Surrogate-model predictions

The F_C-Sb_C pair in 4H-SiC was studied in ML-estimated HSE06, where its complex binding energy for total charge 0 equals 2.09 eV.